1. CrNi6Sc (P4/mmm): ML-DFT-r2SCAN ε″(633 nm) 37